Machine-learning estimates, not calculations

estimated HSE06 hybrid DFT run on wurtzite AlN in P63mc, C on Al's site next to S on N's site (remark: shallow levels aren't counted) finished: acceptor level (0/-) above Ev = 4.33 eV
surrogate HSE06 hybrid DFT run on monoclinic HfO2 in P2_1/c, pair made of a lutetium dopant on a hafnium site and an aluminum dopant on a hafnium site (remark: shallow levels aren't counted) finished: transition level (0/2-) above Ev = 1.43 eV
surrogate HSE06 hybrid DFT run on 4H-SiC in P63mc, Li on C's site next to interstitial C (remark: shallow levels aren't counted) finished: donor level (+/0) above Ev = 1.7 eV